Machine-learning estimates, not calculations

| Formula | Theory | Remark | Work of separation [J/m²] |
|---|---|---|---|
| Fe$_3$O$_4$(100) [Fd-3m]/In(001) [I4/mmm] interface | surrogate r2SCAN+rVV10 | - | 0.9 |
| Ir(100) [Fm-3m]/PtSi(011) [Pnma] interface | surrogate r2SCAN+rVV10 | - | 4.4 |
| Fm-3m YB12(111) on Pm-3m Cu3Au(111) | surrogate r2SCAN+rVV10 | - | 3.8 |
| WSi$_2$(001) [I4/mmm]/GaSb(110) [F-43m] interface | surrogate r2SCAN+rVV10 | this method failed a lab check: work of separation | 1.5 |
| PdCoO$_2$(0001) [R-3m]/AgAlTe$_2$(101) [I-42d] interface | surrogate r2SCAN+rVV10 | this method failed a lab check: work of separation | 2.8 |
| Pt(110) [Fm-3m]/Ge(110) [Fd-3m] interface | surrogate r2SCAN+rVV10 | this method failed a lab check: work of separation | 4.1 |
| CuAlO$_2$(01-12) [R-3m]/SrHfO$_3$(001) [Pnma] interface | surrogate r2SCAN+rVV10 | - | 1.6 |
| Fd-3m TiW(100) [bcc (100)] on Fm-3m MgSe(100) | surrogate r2SCAN+rVV10 | this method failed a lab check: work of separation | 1.4 |
| TiIr$_3$(100) [Pm-3m]/PbBr$_2$(001) [Pnma] interface | surrogate r2SCAN+rVV10 | this method failed a lab check: work of separation | 1.5 |
| Ag(100) [Fm-3m]/NiB(111) [Cmcm] interface | surrogate r2SCAN+rVV10 | - | 2.3 |
| PtSb(10-11) [P6$_3$/mmc]/WSi$_2$(001) [I4/mmm] interface | surrogate r2SCAN+rVV10 | - | 2.9 |
| YGa$_2$(10-11) [P6/mmm]/TiH$_2$(101) [I4/mmm] interface | surrogate r2SCAN+rVV10 | - | 2 |
| Fm-3m YSb(100) on Fm-3m Co2MnAl(100) | surrogate r2SCAN+rVV10 | - | 2.3 |
| Hf$_3$Si$_2$(111) [P4/mbm]/NdHg(100) [Pm-3m] interface | surrogate r2SCAN+rVV10 | - | 2.7 |
| Ni$_2$Si(001) [Pnma]/BN(100) [F-43m] interface | surrogate r2SCAN+rVV10 | this method failed a lab check: work of separation | 3.3 |
| Mg$_3$NF$_3$(100) [Pm-3m]/KH(100) [Fm-3m] interface | surrogate r2SCAN+rVV10 | - | 1.2 |
| Ag$_3$Sn(001) [Pmmn]/TaSb$_2$(20-1) [C2/m] interface | surrogate r2SCAN+rVV10 | - | 1.2 |
| Na(100) [Im-3m]/BaO$_2$(110) [I4/mmm] interface | surrogate r2SCAN+rVV10 | this method failed a lab check: work of separation | 0.4 |
| Ni(111) [Fm-3m]/As$_2$Se$_3$(010) [P2$_1$/c] interface | surrogate r2SCAN+rVV10 | this method failed a lab check: work of separation | 1.9 |
| TiB$_2$(10-11) [P6/mmm]/Ta$_2$N(11-2-1) [P-31m] interface | surrogate r2SCAN+rVV10 | - | 4.4 |
| MoO$_2$(10-1) [P2$_1$/c]/MgAl$_2$O$_4$(111) [Fd-3m] interface | surrogate r2SCAN+rVV10 | this method failed a lab check: work of separation | 1.5 |
| SnS(100) [Pnma]/BAsO$_4$(100) [I-4] interface | surrogate r2SCAN+rVV10 | - | 0.3 |
| GaAs(111)B [F-43m]/CdF$_2$(110) [Fm-3m] interface | surrogate r2SCAN+rVV10 | - | 0.9 |
| cubic YH₂ (111)/monoclinic PrCuS₂ (001) interface | surrogate r2SCAN+rVV10 | this method failed a lab check: work of separation | 1.1 |